Rough figures, taken from calculations and perturbed at random

Formula	Case	Theory	Remark	Result
sapphire (aluminum(III) oxide)	aluminum–oxygen divacancy	approximate hybrid DFT (HSE06)	v_Al can rearrange into a lower defect	E_bind (positive means attraction) for V_Al³⁻ + V_O²⁺ → (V_Al–V_O)¹⁻ 3.43 eV
4H-carborundum	Si-site P adjacent to interstitial C	approximate hybrid DFT (HSE06)	-	(3+/2+) CTL above the VBM 0.04 eV
monoclinic hafnium(IV) oxide	Hf-site Ti adjacent to Hf-site Zr	approximate hybrid DFT (HSE06)	-	E_bind (positive means attraction) for Fermi energy at mid-gap 0.12 eV